clinohedrite (CaZnSiO₄·H₂O), (010) surface plane by ML-r²SCAN -> ionization energy 5.96 eV
NaBiSiS4 in P4/nnc by ML-r²SCAN -> predicted band gap 1.88 eV
In₃AsS₆(100) surface in C2/m, from the bulk band edges by ML-r2SCAN+rVV10 -> ionization energy 6.03 eV
Ga₇SiB₁₆ in P6/mmm by ML-r²SCAN -> mean linear thermal expansion at 300 K 11.5 ppm/K
BaAgZnO₃(001) surface in Amm2 by ML-r²SCAN -> work function 2.88 eV
P-3m1 Ag2BaS2(0001) on Pm-3m CsBr(110) by ML-r2SCAN+rVV10 (remark: this method failed a lab check) -> work of separation 0.49 J/m²
amorphous Ge0.8Nb0.2O2.1 on 4H-SiC by ML-r2SCAN with hybrid band edges (remark: a learned potential made the glass; this method failed a lab check) -> electron barrier 0.40 eV
Ta3Nb4W in P4/mmm by ML-r²SCAN -> plasma frequency 7.76 eV
CuHfSnO₅ in P2₁2₁2₁ by ML-r2SCAN+rVV10 -> electron effective mass 8.8 electron masses
SbAsO4 in C2/m by ML-PBEsol+U -> electronic permittivity 4.25
Ce5Sn3S in P63/mcm, (10-11) surface by ML-r²SCAN -> work function 2.99 eV
amorphous Si₄₃Te₅₇ by ML-r2SCAN+rVV10 (remark: a learned potential made the glass) -> Young's modulus 22.5 GPa